- NbRh3Te4 (No. 164): ML-r2SCAN+rVV10 estimated Eg 0.00 eV
- monolayer SnS2 on Pt(111): ML-r2SCAN+rVV10 with HSE06 band edges (remark: this method failed a lab check) n-type Schottky barrier height 0.33 eV